ML estimates for possibly hypothetical materials (not simulated directly)

When sulfur on the lithium site (S_Li) in monoclinic ordered Na0.5Li1.5S (#11) is calculated with ML-r2SCAN with HSE06 band edges (remark: further charges may be stable), the transition level above valence band (+1/0) is 1.41 eV.